{"formula": "AlSb₀.₀₆₂₅As₀.₉₃₇₅/Al₀.₅₆₂₅Ga₀.₄₃₇₅P₀.₃₇₅Sb₀.₆₂₅ heterojunction, coherently strained to (001)-oriented InP", "xc": "ML-HSE06 with spin–orbit coupling", "predicted first layer's gap [eV]": 1.57}
{"formula": "ordered Ca₀.₂Sr₀.₈Te", "sg": "I4/mmm, #139", "xc": "ML-r²SCAN+rVV10 and r²SCAN", "electron polaron binding [meV]": 32}
{"formula": "RbRh₅Se₈", "sg": "C2/m, #12", "xc": "ML-DFT (r2SCAN)", "r2SCAN gap without the coupling [eV]": 0.23}
{"formula": "SbTi", "sg": "P6₃/mmc, #194", "xc": "ML-DFT (r2SCAN)", "remark": "probably metallic, and in good metals electrons carry most of the heat", "minimum lattice thermal conductivity [W/(m K)]": 0.739}
{"formula": "Ga₄Sn₅Zn", "sg": "P4/mmm, #123", "xc": "ML-DFT (r2SCAN)", "reflectance (450 nm) [%]": 86.7}
{"formula": "MgTiN2", "sg": "Cc", "xc": "ML-hybrid DFT (HSE06)", "predicted least direct gap [eV]": 2.35}
{"formula": "C₁₈H₁₅IO₂S", "sg": "P3m1, #156", "xc": "ML-r²SCAN+rVV10 shifted to the HSE06 gap", "onset of direct absorption at 1 per μm [eV]": 3.53}
{"formula": "Ti₂N/Ga₂AsP(001)", "xc": "ML-r²SCAN with HSE06 band edges", "remark": "this method failed a lab check", "hole barrier [eV]": 0.83}